These calculated values have been blurred a little, so none is exact

bixbyite Y2O3, Ca on Y's site next to Zr on Y's site
functional: approximate HSE06
charge-conserving binding energy for Ca_Y(0) + Zr_Y(+1) → Ca_Y–Zr_Y(+1): -0.14 eV

β-Ga2O3 in C2/m, Cl_O-Mg_Ga pair
functional: approximate HSE06
complex binding energy with E_F at mid-gap: 0.9 eV

rutile GeO2, Al on Ge's site next to Ga on Ge's site
functional: approximate HSE06
charge-conserving binding energy for Al_Ge(-1) + Ga_Ge(-1) → Al_Ge–Ga_Ge(-2): -0.09 eV

monoclinic HfO2, N on O's site next to Sn on Hf's site
functional: approximate HSE06
remark: the host may rearrange around N_O–Sn_Hf(+5); N_O(+5) may not be converged
defect-pair binding energy for N_O(+5) + Sn_Hf(0) → N_O–Sn_Hf(+5): 0.09 eV

germanium, complex of In replacing a Ge atom and an O_i interstitial
functional: approximate HSE06
binding energy (positive if they attract) (between neutral defects): -0.73 eV

4H-SiC in P63mc, 1NN complex of one O atom in an interstitial position with B occupying one C site
functional: approximate HSE06
binding energy (positive if they attract) (B_C(0) + O_i(+1) → B_C–O_i(+1)): 3.13 eV

hexagonal BN, B on N's site next to interstitial H
functional: approximate HSE06
binding energy for B_N(0) + H_i(+1) → B_N–H_i(+1): 0.51 eV

monoclinic ZrO2, single F interstitial and a single La atom replacing Zr side by side
functional: approximate HSE06
remark: La_Zr–F_i(+1) can rearrange into a lower defect; the host may rearrange around La_Zr–F_i(+1); a lower state of La_Zr–F_i(+1) may be missing; F_i(+1) can rearrange into a lower defect; F_i can rearrange into a lower defect
pair binding energy (La_Zr(0) + F_i(+1) → La_Zr–F_i(+1)): 1.86 eV

diamond cubic Si in Fd-3m, C on the Si site paired with P substituting for Si
functional: approximate HSE06
binding energy for E_F pinned at the valence band's top: -0.49 eV

zinc-blende GaAs, In occupying one Ga site directly beside an empty Ga lattice site
functional: approximate HSE06
remark: In_Ga–v_Ga can rearrange into a lower defect; v_Ga can rearrange into a lower defect
energy lowering upon pairing, In_Ga(0) + v_Ga(-2) → In_Ga–v_Ga(-2): -0.3 eV

Hf0.5Zr0.5O2 in hafnia's polar orthorhombic form, with Hf and Zr in alternate (001) planes, Al on Zr's site next to Ta on Hf's site
functional: approximate HSE06
remark: some electrons of Al_Zr–Ta_Hf(-4) may be the host's own; some electrons of Ta_Hf(-3) may be the host's own
binding energy for Al_Zr(-1) + Ta_Hf(-3) → Al_Zr–Ta_Hf(-4): 0.08 eV

CaF2 in Fm-3m, complex of an O atom occupying a F site and an extra, interstitial F atom
functional: approximate HSE06
remark: O_F–F_i(-2) is lower with its parts further apart
complex binding energy, O_F(-1) + F_i(-1) → O_F–F_i(-2): -0.41 eV

zinc-blende InP in F-43m, complex of C on the P site and a V_In vacancy
functional: approximate HSE06
remark: C_P–v_In(+3) can rearrange into a lower defect; C_P–v_In can rearrange into a lower defect; v_In(0) can rearrange into a lower defect; the host may rearrange around v_In(0); v_In can rearrange into a lower defect
binding energy of the complex formed via C_P(-1) + v_In(0) + 4 h⁺ → C_P–v_In(+3): 2.88 eV

2H-MoS2 in P63/mmc, nearest-neighbor pair of a vacancy on the S site and substitutional Cl on the S sublattice
functional: approximate HSE06
binding energy (positive if they attract) (Cl_S(+1) + v_S(-1) → Cl_S–v_S(0)): 0.48 eV

rhombohedral LaAlO3, N on the O sublattice and one F atom in place of a host O atom side by side
functional: approximate HSE06
binding energy (positive if they attract) (Fermi level at the valence band's top): -0.38 eV

wurtzite GaN, empty Ga lattice site next to substitutional C on the N site
functional: approximate HSE06
remark: C_N–v_Ga(+2) can rearrange into a lower defect; C_N–v_Ga can rearrange into a lower defect
pair binding energy for a Fermi level at mid-gap: 1.77 eV

B4 ZnO, Na on the Zn site next to Na on the Zn site
functional: approximate HSE06
remark: a level of Na_Zn may be missing
binding energy (positive if they attract) (Na_Zn(-1) + Na_Zn(-1) → Na_Zn–Na_Zn(-2)): -0.23 eV

cubic BAs in F-43m, complex of the Be-on-B substitution and Si on the As sublattice at nearest-neighbour separation
functional: approximate HSE06
binding energy when E_F lies at the conduction band's bottom: -1.02 eV

α-Al2O3, nearest-neighbor pair of substitutional carbon on the oxygen sublattice and substitutional carbon on the aluminum sublattice
functional: approximate HSE06
remark: the host may rearrange around C_Al–C_O(+7); C_Al–C_O(+7) may not be converged; C_O(+6) may not be converged; a level of C_Al–C_O may be missing
defect-pair binding energy for C_Al(+1) + C_O(+6) → C_Al–C_O(+7): 0.72 eV

wurtzite AlN, Si on Al's site next to Y on Al's site
functional: approximate HSE06
pair binding energy at total charge +1: 0 eV

2H-WS2 in P63/mmc, Ta on W's site next to a vacancy of W
functional: approximate HSE06
remark: Ta_W–v_W(-3) may not be converged
binding energy (positive if they attract) (Ta_W(-1) + v_W(-2) → Ta_W–v_W(-3)): -0.8 eV

B3 AlAs, Te in place of one As atom paired with substitutional Te on the As sublattice
functional: approximate HSE06
binding energy associated with Te_As(+1) + Te_As(+1) → Te_As–Te_As(+2): -0.33 eV

hexagonal La2O3, H_i interstitial next to an O interstitial
functional: approximate HSE06
remark: the host may rearrange around H_i–O_i(-3); H_i–O_i(-3) may not be converged
Fermi-level-dependent binding energy at the conduction band's bottom: 0.43 eV

zinc-blende SiGe in F-43m, single B atom replacing Ge and a single P atom replacing Si side by side, an ordered alloy
functional: approximate HSE06
remark: P_Si(+1) can rearrange into a lower defect
Fermi-level-dependent binding energy at mid-gap: 0.31 eV

tetragonal SnO, complex of a Na atom occupying a Sn site and interstitial H
functional: approximate HSE06
neutral-state association energy: 1.03 eV